Estimates, from a fitted model

For each compound: ML-estimated atomic volume Ω [Å³/atom]; ML-estimated formation enthalpy [eV/atom]; ML-estimated shear modulus [GPa]; ML-estimated Debye temperature [kelvins]
RbMnAsO3F3 (P21/c): 14.9, -2.27, 19.7, 282
Ga10N3Cl5: 19.5, -0.81, 23.3, 260
CaGa2Fe2: 17.6, -0.25, 37.0, 310
HoRu16S44: 16.6, -0.61, 65, 417
Na6Ag2P3: 25, -0.38, 13.5, 249
Na3Ca0.74Ba0.26MnN3: 15.4, -0.53, 33.3, 403
InCu(TeO4)2: 12.1, -1.24, 56, 404
YbMg2P2 (P-3m1): 21, -1.14, 44.6, 380
HfLa2NiO6: 12.8, -3.30, 81, 428
BaCo2Sn: 23, -0.23, 26.4, 221
Fe3Co2Se4: 16.8, -0.34, 31.5, 251
Na2AgP: 22, -0.38, 16.3, 259
Nd2As4Ir3: 18.6, -0.92, 55, 252
Li2In2HfTe6: 30, -0.76, 13.2, 163
Ce3Si: 28, -0.49, 23.8, 185
Ba3As4O13: 15.8, -2.21, 28.2, 320
YAlAu: 20, -0.82, 47.9, 276
Zr0.98Hf0.02Br3.1: 31, -1.62, 8.9, 147
Rb3Sb3Te11: 38, -0.40, 9.2, 138
GaNO4: 13.2, -0.95, 15.3, 309
IrRu: 13.8, -0.04, 202, 454
K4ZrH10Se7Br16: 25, -0.79, 5.4, 141
CeSn: 30, -0.82, 30.5, 210
Li3Zn5Ge2As7: 20, -0.38, 32.4, 308